(201) orthorhombic TiCu2Fr2Te4 surface (C222, orthorhombic) by ML-r²SCAN => ionization potential (IP) 3.8 eV
(110) tetragonal AlNi4Ti3 surface (P4/mmm, tetragonal) by ML-r2SCAN+rVV10 => surface energy 2.2 J/m^2
monoclinic Pb3Ca10Sr5Se6S12 (P21/c, monoclinic) by ML-r2SCAN+rVV10 => bulk elastic modulus 57 GPa
InGaN (In content 18.75%)/AlGaN (Al content 75%) heterojunction (substrate: Al0.4375Ga0.5625N(0001)) by ML-HSE06 with spin–orbit coupling (remark: this method failed a lab check) => conduction band offset (second layer relative to the first layer) 1.5 eV